Rough figures, taken from calculations and perturbed at random.

Density functional theory with approximate r2SCAN+rVV10 puts the ideal work of separation (unrelaxed) for monolayer SnS/As (0001) at about 0.71 J m⁻².
With approximate r2SCAN+rVV10 with HSE06 band edges, the conduction band discontinuity ΔE_c (positive if higher in the film) for P-4m2 Ga2AsP(112) [zincblende (110)] on P21/c La2Si2O7(011) is about -2.55 eV.
For In on Ga's site next to Zn on Ga's site in β-Ga2O3 (C2/m), approximate HSE06 gives the association energy (E_F at the CBM, > 0 is attractive) as -0.14 eV.
Next is a missing Se atom next to W-site Mo (v_Se–Mo_W) in 2H-WSe₂ (P6₃/mmc), where approximate HSE06 puts the association energy (E_F at the CBM, > 0 is attractive) at about 0.7 eV.
Method: approximate HSE06; property: association energy (E_F at midgap, > 0 is attractive); structure: a C interstitial next to a substitutional S atom (Cᵢ–S_C) in C (Fd-3m) (remark: the host may rearrange around S_C–C_i(0)); value: about 4.7 eV.
